These calculated values have been blurred a little, so none is exact

Task: estimate the approximate HSE06 result for the nearest-neighbour pair of Mg occupying one Hf site and a single S atom replacing O in monoclinic HfO2 (remark: Mg_Hf–S_O(+6) may not be converged; the host may rearrange around S_O(+6); S_O(+6) may not be converged).
Answer: stabilization energy of the pair in Mg_Hf(0) + S_O(+6) → Mg_Hf–S_O(+6) 3.76 eV